# Output of a DFT surrogate for real and hypothetical materials (not calculations)

According to an ML model of the study of adsorption in HSE06+D4 (starting from r²SCAN's structures), a (10-1)-oriented TiNi$_{6}$Mo$_{3}$ surface (space group P2$_{1}$/m) has an adsorption energy ΔE_H calculated with HSE06+D4 of -1.0 eV.
According to ML-RPBE, a (001)-oriented Pt$_{6}$Hf$_{5}$Ga surface (space group P2/m) has an E$_{ads}$(O) from RPBE of -0.7 eV.
According to ML-RPBE, a (0001)-oriented Sc$_{4}$BiS$_{2}$ surface (space group R-3m) has an E$_{ads}$(H) from RPBE of -1.0 eV.
According to an ML model of the study of adsorption in HSE06 (starting from r²SCAN's structures), a (001)-oriented CaBe$_{4}$O$_{5}$ surface (space group C2) has a ΔE$_{ads}$(CO) at the HSE06 level of -0.5 eV.
According to ML-RPBE, the (40-41) surface of Y8Cu2Bi2C3N3 (space group R3) has an E$_{ads}$(O) from RPBE of -1.8 eV.
At the ML-RPBE level, the (001) surface of Na3In2GaGe3 (space group I-4) shows an E$_{ads}$(N) from RPBE of 0.9 eV.
At the ML-RPBE level, a (001)-oriented Dy$_{3}$Ni$_{2}$W$_{3}$ surface (space group C2) shows an E$_{ads}$(O) from RPBE of -2.4 eV.
According to ML-r2SCAN, a (201)-oriented Ir$_{2}$SiO$_{6}$ surface (space group P-42$_{1}$m) has a DFT-r2SCAN OOH adsorption energy of 2.9 eV.
According to an ML model of the study of adsorption in HSE06 (starting from r²SCAN's structures), the (120) surface of Ba3La2In10P10 (space group Pmn21) has a ΔE$_{ads}$(CO) at the HSE06 level of -0.5 eV.
At the ML model of the study of adsorption in HSE06 (starting from r²SCAN+rVV10's structures) level, a (110)-oriented filled skutterudite LaFe$_{4}$P$_{12}$ surface shows a HSE06-calculated hydrogen adsorption energy ΔE_H of -0.7 eV.
According to ML-RPBE, a (201)-oriented Zr$_{3}$VNi$_{4}$ surface (space group Cmmm) has an E$_{ads}$(N) from RPBE of -1.9 eV.
According to ML-BEEF-vdW, on RPBE's structures, the (110) surface of ZrNi6In (space group P4/mmm) has a BEEF-vdW adsorption energy of CH$_{3}$ of 0.3 eV.